# Values estimated by a neural network

Compound, Functional, Remark, Young's modulus E [GPa]
amorphous Al0.42Nb0.35Sr0.23Ox, ML-r2SCAN+rVV10, a learned potential made the glass, 81
amorphous Si0.61Sr0.2B0.19Ox, ML-r2SCAN+rVV10, a learned potential made the glass, 54
amorphous Si91Zr9 oxynitride with 55% N, ML-r2SCAN+rVV10, a learned potential made the glass, 167
"amorphous CH (atomic ratio C:H = 41:59, ρ = 1.944 g/cm³)", ML-r2SCAN+rVV10, a learned potential made the glass, 145
amorphous Si0.72P0.2B0.08Ox, ML-r2SCAN+rVV10, a learned potential made the glass, 58
amorphous Ge42Si17Te41, ML-r2SCAN+rVV10, a learned potential made the glass, 37.4
"amorphous Ge–Si–Te–Se (33 at.% Ge, 14 at.% Si, 18 at.% Te and 35 at.% Se)", ML-r2SCAN+rVV10, a learned potential made the glass, 24.9
amorphous boron scandium oxynitride (B0.58Sc0.42O0.719N0.521), ML-r2SCAN+rVV10, a learned potential made the glass, 105
amorphous germanium magnesium tin oxynitride (Ge0.87Mg0.1Sn0.03O1.405N0.33), ML-r2SCAN+rVV10, a learned potential made the glass, 75
"amorphous Bi–Ge–Te (19 at.% Bi, 29 at.% Ge and 52 at.% Te)", ML-r2SCAN+rVV10, a learned potential made the glass, 25.1
amorphous zirconium calcium yttrium oxynitride (Zr0.43Ca0.42Y0.15O0.602N0.602), ML-r2SCAN+rVV10, a learned potential made the glass, 99
"amorphous Ni–Hf–Sc–B (38 at.% Ni, 35 at.% Hf, 4 at.% Sc and 23 at.% B)", ML-DFT (r2SCAN), a learned potential made the glass; the modulus is about 15% above a fully relaxed glass's, 132